Properties predicted by machine learning for real and hypothetical materials:

ML-r²SCAN gives HfTi₂N₄(010) surface [Cmcm, orthorhombic] a work function of 5.47 eV.

ML-r²SCAN predicts that YMgPtZn(331) surface [F-43m, cubic] has a work function of 3.42 eV.